Estimates, from a fitted model

ML-estimated enthalpy of formation [eV/atom]
InO: -1.59
BiS0.05Se0.95I: -0.36
Rb11Ba6Bi3O25: -1.74
Ga3Ni: -0.31
LaSn1.26Pb1.74: -0.58
Sc2Ge2Se3S4: -1.12
TlCrF6: -2.45
Cd2N6: 0.53
Ge2Hg6O7: -1.00
Na2SrRuSO7: -2.07
Nb2V4Sn: -0.15
NdO3Rb: -2.44
Cd2Sn: -0.01
K9NdCrFe3O12: -2.01
Nb4Al: -0.16
Mn7In: -0.02
HoAl2SeF7: -3.66
CoCu8: 0.05
GdRhC: -0.55
SrBaPF: -2.37
SrMoS4: -1.12
NaAgSe: -0.68
Y2MnO5: -3.25
Y6Zr2Se3O10: -3.52
YbZnCl4: -2.06
BaGe3F14: -2.95
Mg2C: -0.06
Si2.31Pt1.69: -0.52
CsMnAgI4: -0.92
Rb4TeO5: -1.68
Rb2GeC3O9: -1.83
Cs2SrO2: -1.94